Surrogate-model predictions

Calculations on a lanthanum–carbon defect pair (La_Ge–C_Ge) in zinc-blende Si₀.₅Ge₀.₅ (compositionally ordered alloy) with estimated HSE06 yield a binding energy (positive if they attract) (C_Ge(0) + La_Ge(0) → C_Ge–La_Ge(0)) of 0.83 eV.

With estimated HSE06, we obtain for Hf on Be's site next to interstitial Cr in wurtzite BeO (P63mc) a binding energy (positive if they attract) (Fermi level at the conduction band's bottom) of 0.9 eV.

Calculations on Nb on Hf's site next to W on Hf's site in monoclinic HfO2 (P21/c) with ML-estimated HSE06 yield a binding energy (positive if they attract) (Nb_Hf(+1) + W_Hf(+1) → Nb_Hf–W_Hf(+2)) of -0.11 eV.

Calculations on a potassium–chromium defect pair (Kᵢ–Crᵢ) in wurtzite AlN (#186) with ML-predicted HSE06 yield a binding energy (positive if they attract) (Cr_i(+2) + K_i(+1) → Cr_i–K_i(+3)) of -0.79 eV.

With ML-HSE06, we obtain for a nitrogen–vacancy defect pair (Nᵢ–V_Zr) in ordered Hf₀.₅Zr₀.₅O₂ (#7) (compositionally ordered alloy) a binding energy (positive if they attract) (v_Zr(-1) + N_i(+2) → v_Zr–N_i(+1)) of 4.33 eV.

With ML-HSE06, we obtain for N on O's site next to W on Ge's site in rutile GeO2 (P42/mnm) a binding energy (positive if they attract) (between neutral defects) of 2.11 eV.

With surrogate HSE06, we obtain for As on N's site next to Lu on B's site in h-BN (P63/mmc) a binding energy (positive if they attract) (As_N(+1) + Lu_B(+2) → As_N–Lu_B(+3)) of 1.8 eV.

With ML-predicted HSE06, we obtain for Hf on Zn's site next to Sr on Zn's site in InGaZnO4 (P2/m) (an ordered alloy) a binding energy (positive if they attract) (Hf_Zn(+2) + Sr_Zn(0) → Hf_Zn–Sr_Zn(+2)) of 0.16 eV.

With ML-HSE06, we obtain for C on N's site next to I on N's site in beta-Si3N4 (P63/m) a binding energy (positive if they attract) (between neutral defects) of 2.22 eV.

Calculations on B on Ga's site next to W on Ga's site in zinc-blende GaAs (F-43m) with ML-predicted HSE06 yield a binding energy (positive if they attract) (Fermi level at mid-gap) of 0.05 eV.

Calculations on a molybdenum–carbon defect pair (Mo_Ce–C_O) in cubic CeO₂ with ML-HSE06 yield a binding energy (positive if they attract) (between neutral defects) of 2.4 eV.

With surrogate HSE06, we obtain for a nitrogen–iodine defect pair (Nᵢ–I_N) in wurtzite GaN a binding energy (positive if they attract) (I_N(+2) + N_i(0) → I_N–N_i(+2)) of -0.71 eV.

With estimated HSE06, we obtain for a chromium–sodium defect pair (Crᵢ–Na_Al) in alpha-Al₂O₃ a binding energy (positive if they attract) (Na_Al(-2) + Cr_i(+2) → Na_Al–Cr_i(0)) of 2.41 eV.

Calculations on a hydrogen–iron defect pair (Hᵢ–Feᵢ) in diamond-cubic Ge with ML-HSE06 yield a binding energy (positive if they attract) (between neutral defects) of 1.45 eV.

With ML-estimated HSE06, we obtain for Ti on Y's site next to interstitial O in cubic Y2O3 (Ia-3) a binding energy (positive if they attract) (between neutral defects) of 1.99 eV.

With ML-HSE06, we obtain for a manganese–manganese defect pair (Mnᵢ–Mn_Cu) in cuprite (Cu₂O) a binding energy (positive if they attract) (Mn_Cu(+1) + Mn_i(+2) → Mn_Cu–Mn_i(+3)) of -0.52 eV.

With ML-estimated HSE06, we obtain for an oxygen–antimony defect pair (Oᵢ–Sb_Si) in 4H-SiC a binding energy (positive if they attract) (Sb_Si(+1) + O_i(-2) → Sb_Si–O_i(-1)) of 0.94 eV.

Calculations on a magnesium–gallium defect pair (Mg_C–Ga_C) in cubic diamond (C) with ML-estimated HSE06 yield a binding energy (positive if they attract) (between neutral defects) of 4.69 eV.

Calculations on an iron–carbon defect pair (Feᵢ–Cᵢ) in rock-salt MgO with ML-estimated HSE06 yield a binding energy (positive if they attract) (C_i(-1) + Fe_i(+1) → C_i–Fe_i(0)) of 1.69 eV.

Calculations on Be on In's site next to interstitial O in bixbyite In2O3 (Ia-3) with ML-estimated HSE06 yield a binding energy (positive if they attract) (Be_In(-1) + O_i(0) → Be_In–O_i(-1)) of 0.8 eV.

With estimated HSE06, we obtain for K on Cd's site next to P on Te's site in zinc-blende CdTe (F-43m) a binding energy (positive if they attract) (K_Cd(-1) + P_Te(-1) → K_Cd–P_Te(-2)) of -0.03 eV.

With estimated HSE06, we obtain for Ag on Si's site next to S on Si's site in diamond cubic Si (Fd-3m) a binding energy (positive if they attract) (between neutral defects) of 2.43 eV.

With ML-HSE06, we obtain for a vacancy–nickel defect pair (V_Hf–Ni_Hf) in HfSiO₄ (#141) a binding energy (positive if they attract) (Ni_Hf(-1) + v_Hf(0) → Ni_Hf–v_Hf(-1)) of 1.09 eV.

With estimated HSE06, we obtain for a vacancy–magnesium defect pair (V_Si–Mg_Si) in quartz (SiO₂) (#154) a binding energy (positive if they attract) (Mg_Si(-1) + v_Si(0) → Mg_Si–v_Si(-1)) of 2.79 eV.